Task: estimate the ML-r2SCAN meta-GGA result for a (010) slab of orthorhombic Zn$_{2}$SnSiP$_{4}$ in Pmn2$_{1}$.
Answer: ionization energy 5.27 eV

Q: What does ML-r2SCAN+rVV10 give for P-6m2 WC(11-20) on P63/mmc CuAlO2(11-20) (remark: this method failed a lab check)?
A: The work of separation is 2.25 J/m².

Q: What does ML-r2SCAN meta-GGA give for tetragonal LaPt$_{3}$RhAu in P$\bar{4}$m2?
A: The phonon-limited resistivity at 300 K is 38.0 μΩ cm.

Q: What does ML-r2SCAN meta-GGA give for a (10$\bar{1}$1) slab of rhombohedral LaMo$_{6}$Mg$_{8}$ in R$\bar{3}$?
A: The surface energy is 1.12 J/m2.

Q: What does ML-r2SCAN+rVV10 with HSE06 band edges give for a rhombohedral NiS(02$\bar{2}$1) contact on tetragonal CdZnTe$_{2}$(100) [zincblende (110)] (remark: this method failed a lab check)?
A: The electron barrier is 1.03 eV.

Q: What does ML-r2SCAN+rVV10 give for K4La6OsI14 in P4/mnc?
A: The estimated band gap is 0.23 eV.

Q: What does ML-r2SCAN and r2SCAN+rVV10 give for cubic Mg$_{3}$HgSe$_{4}$ in P$\bar{4}$3m?
A: The electronic permittivity is 5.28.

Q: What does ML-HSE06 hybrid DFT give for tetragonal SnZr$_{3}$O$_{8}$ in I$\bar{4}$2m?
A: The estimated band gap is 5.55 eV.